## amorphous Si0.94Ti0.06O0.58N0.947
ML-r2SCAN+rVV10 results
remark: a learned potential made the glass
density: 2.91 g/cm³

## DyH2(110)/CaHI(001) interface
ML-r2SCAN+rVV10 with HSE06 band edges results
remark: this method failed a lab check; 4f levels left out
electron barrier: 0.08 eV

## I4/mmm Ba2SnO4(001) on C2/c Nb2O5(100)
ML-r2SCAN+rVV10 with HSE06 band edges results
valence offset (film less substrate): 0.29 eV

## V14CrTe3S16 (space group No. 31), I replacing Te
ML-r2SCAN+rVV10 with HSE06 band edges results
remark: further charges may be stable
transition level above valence band (+1/0): 0.96 eV

## Bi3Ga3W2Se13(11-20) surface (space group No. 149)
ML-r2SCAN+rVV10 results
ionization potential: 5.18 eV

## CdBeTe2 (space group I-42d), Mg on Be's site, in the growth that favours it most
ML-r2SCAN+rVV10 with HSE06 band edges results
remark: further charges may be stable
formation energy with Fermi level in mid gap: 0.21 eV

## Na2Au7CuIn3 (space group No. 119)
ML-r2SCAN results
bulk modulus: 84 GPa

## AuSn4(001)/Ga2AsP(100) [zincblende (110)] interface, lattice match 2
ML-r2SCAN+rVV10 with HSE06 band edges results
remark: this method failed a lab check
electron barrier: 1.22 eV

## bilayer SiTe2
ML-r2SCAN+rVV10 results
remark: this method failed a lab check
work of separation: 0.296 J/m²

## ordered AgTe0.2Se0.8 (space group No. 2), neutral vacant Se site, Se-rich regime
ML-r2SCAN results
formation energy: 0.77 eV

## K4In31Po2P32Ru (space group No. 35)
ML-r2SCAN+rVV10 results
formation energy: -0.33 eV per atom

## WSi2/CdS(000-1) Schottky contact
ML-r2SCAN results
interface energy: 1.79 J/m²

## Dy3CuGeSe7 (space group P63), Tm on Cu's site, in the growth that favours it most
ML-r2SCAN with HSE06 band edges results
remark: further charges may be stable
formation energy with Fermi level in mid gap: 2.09 eV

## amorphous Si55Ta27Y13Ti5 oxynitride with 28% N
ML-r2SCAN results
remark: a learned potential made the glass
formation energy: -2.45 eV/atom

## ordered RhSeI0.5Br0.5 (space group No. 8)
ML-r2SCAN+rVV10 results
mean electron effective mass: 0.44 electron masses

## DyHfN2I (space group P3m1), (11-20) surface
ML-r2SCAN results
remark: 4f levels left out
ionization potential: 4.63 eV

## Mn3Zn3N (space group Fd-3m), neutral Mn vacancy, Mn-rich
ML-r2SCAN results
formation energy: 1.08 eV

## amorphous Zr38H30N32 at 1.903 g/cm³
ML-r2SCAN results
remark: a learned potential made the glass
static dielectric constant: 19.0

## BPPd2 (space group No. 176)
ML-r2SCAN results
resistivity at 300 K: 38.9 μΩ cm

## K2SnCl6(100)/CaH2(011)
ML-r2SCAN+rVV10 results
remark: this method failed a lab check
work of separation: 0.30 J/m²

## ordered Sr0.25Ca0.75Te(132) surface (space group No. 65)
ML-r2SCAN+rVV10 results
surface energy: 0.47 J/m²

## amorphous Si0.54Mg0.31La0.15O0.741N0.582
ML-r2SCAN results
remark: a learned potential made the glass
static dielectric constant: 11.7

## Sc (space group No. 194), isolated Nb impurity
ML-r2SCAN results
heat of solution from its element: 0.76 eV

## YZnSb2 (space group No. 227)
ML-r2SCAN results
shear modulus: 15.3 GPa

## C10H18N4O3(132) surface (space group No. 63)
ML-r2SCAN results
ionization potential: 5.21 eV

## CoIr3Ga4 (space group No. 139)
ML-r2SCAN results
formation energy: -0.38 eV per atom

## NaBF4 (space group No. 152)
ML-r2SCAN results
remark: without LO-TO splitting
highest zone-center phonon frequency: 1097 cm⁻¹

## AlAs/In0.25Al0.0625Ga0.6875As heterojunction on a (001) GaAs substrate
ML-HSE06 with spin–orbit coupling results
remark: this method failed a lab check
electron barrier from the first layer into the second: -0.27 eV

## Bi/ZnS(110) Schottky contact
ML-r2SCAN results
interface energy: 0.71 J/m²

## MnSn2(BO3)2 (space group No. 8)
ML-HSE06, on the structure from r2SCAN+U results
electronic permittivity: 4.00

## Lu2Si2O7 (space group P21/c)
ML-r2SCANh results
electronic permittivity: 3.02

## GaAgBi2Se5(110) surface (space group No. 122), from the bulk band edges
ML-HSE06 results
ionization potential: 5.69 eV